These calculated values have been blurred a little, so none is exact.

Our approximate r2SCAN+rVV10 with HSE06 band edges estimate of the valence band offset E$_{v}$(WS$_{2}$) − E$_{v}$(MoSeTe) for the 2D heterostructure MoSeTe/tungsten disulfide (remark: this method failed a lab check: barrier for holes) is about -0.22 eV.
The approximate HSE06 data give the migration barrier E$_{m}$ in the [0 1 0] direction for N migration by the interstitial mechanism in InGaZnO4 (P2/m, ordered crystalline, charge +3) as 0.94 eV.
Method: approximate HSE06+SOC; property: valence band offset E$_{v}$(Al$_{0.1875}$Ga$_{0.8125}$Sb) − E$_{v}$(AlSb); structure: the AlGaSb (18.75% Al)/aluminum antimonide heterojunction, coherently strained to (001)-oriented Al$_{0.9375}$Ga$_{0.0625}$Sb; value: 0.59 eV.
The approximate r2SCAN prediction for the impurity energy difference (AlN bulk minus GaN bulk) of Be in place of Al or Ga at the interface of AlN on GaN(0001) (2.85×10¹⁴ per cm²) is 0.3 eV.
The approximate HSE06 data give the complex binding energy (positive = bound) for Fermi energy at mid-gap for a gallium–nitrogen defect pair (GaSi–NC) in 4H-silicon carbide as 1.1 eV.
According to approximate HSE06+SOC, the segregation energy relative to the bulk for the Sb_Si point defect with 3 Ti, 1 Ge and 2 Si neighbours in amorphous Ti$_{0.50}$(Si,Ge)0.50 at its contact with the Si$_{0.5}$Ge$_{0.5}$ substrate (site 3 of sample 17) equals -1.39 eV.
Q: What is the approximate r2SCAN+rVV10 ideal work of separation (W$_{sep}$) for Pb(001) on BaF2(111) (fluorite structure) (remark: this method failed a lab check: a work of adhesion's change between two substrates)? A: 0.8 J/m².
